weberite-type Ag2Te2O7 by ML-DFT-r2SCAN => 633 nm reflectance 14.7 %
Ni2Sb4O9 in C2/c by ML-r2SCAN+U+rVV10 => magnetic energy difference ΔE = E_other − EFM (lowest-energy other order) -8 meV per magnetic atom
C10H6F4O4 in P21/c by ML-r2SCAN + spin-orbit coupling => SOC-corrected r2SCAN band gap 3.50 eV
La3TlO6 in R-3 by ML-DFT-r2SCAN => me*[001] 0.77 m_0
Ag2CuFeO4 in C2/m by ML-r2SCAN+U => spin polarization of the current 65 %
MoP(0001) on a Ge(100) substrate by ML-r2SCAN+rVV10 => shortest interatomic distance across the interface 2.53 Å
ZrV6B8Ru6 in P6/mmm by ML-DFT-r2SCAN => spectral width of the hyperbolic regime 0.000 eV
RbNi2(BO3)Br2 in R32 by ML-r2SCAN shifted to the HSE06 gap => n∞ 1.71
Sc3Fe2O7 in Cmc21 by ML-DFT-r2SCAN => volume per atom 10.9 Å^3/atom
Li9Ti5Si10As6 in Cmcm by ML-DFT-r2SCAN => small-sphere absorption in water over the 400–700 nm range 11.3 μm²/μm³
Cd2SO4 in Fddd by ML-DFT-HSE06 => refractive index n 1.84
BaMgZn4Se6 in Amm2 by ML-r2SCAN+rVV10 and r2SCAN => intensity of the strongest IR band 369 km/mol
Cu2Al2TeS3 in C2, F incorporated on the S sublattice, under the most favorable growth conditions for the defect by ML-r2SCAN with HSE06 band edges (remark: further charges may be stable) => formation energy in the 0 charge state with the Fermi level at the valence band maximum 2.55 eV
CaMgAl in Imma by ML-r2SCAN+rVV10 => ε2 at 3 eV excluding the intraband (Drude) term 7.77
Rb2KVSe4 in I-42m by ML-r2SCAN+rVV10 => ΔE(VB1–VB2) 0.005 eV
Sr9Zn8Co4Si2Bi6 in P1 by ML-DFT-r2SCAN => cohesive energy 2.86 eV per atom